Approximate values from a learned model for real and hypothetical materials:

Calculations on P in Ni at 500 K with ML-r2SCAN yield a ΔG_seg (bulk → GB) of -1.1 eV.
With ML-r2SCAN, we obtain for Ba in Pd at 550 K a ΔG_seg (bulk → GB) of -1.5 eV.
Calculations on the Ru impurity in Ta at T = 400 K with ML-r2SCAN yield a ΔG_seg (bulk → GB) of -0.5 eV.
Calculations on B in W at 800 K with ML-r2SCAN yield a ΔG_seg (bulk → GB) of -3.4 eV.
Calculations on the N impurity in W at T = 850 K with ML-r2SCAN yield a ΔG_seg (bulk → GB) of -2.8 eV.
With ML-r2SCAN, we obtain for the Ba impurity in Co at T = 500 K a ΔG_seg (bulk → GB) of -2.2 eV.
Calculations on the Br impurity in Cu at T = 900 K with ML-r2SCAN yield a ΔG_seg (bulk → GB) of -1.1 eV.
Calculations on Te in Rh at 800 K with ML-r2SCAN yield a ΔG_seg (bulk → GB) of -0.9 eV.
Calculations on the Tl impurity in Co at T = 550 K with ML-r2SCAN yield a ΔG_seg (bulk → GB) of -0.9 eV.
With ML-r2SCAN, we obtain for Ru in Ti at 550 K a ΔG_seg (bulk → GB) of -0.5 eV.
With ML-r2SCAN, we obtain for the Re impurity in W at T = 800 K a ΔG_seg (bulk → GB) of -0.5 eV.
With ML-r2SCAN, we obtain for the Fe impurity in Al at T = 400 K a ΔG_seg (bulk → GB) of -0.4 eV.
With ML-r2SCAN, we obtain for Be in Cu at 850 K a ΔG_seg (bulk → GB) of -0.4 eV.
With ML-r2SCAN, we obtain for the Ba impurity in Ru at T = 700 K a ΔG_seg (bulk → GB) of -1.9 eV.
Calculations on Sn in Al at 850 K with ML-r2SCAN yield a ΔG_seg (bulk → GB) of -0.6 eV.
With ML-r2SCAN, we obtain for Bi in Ag at 550 K a ΔG_seg (bulk → GB) of -0.3 eV.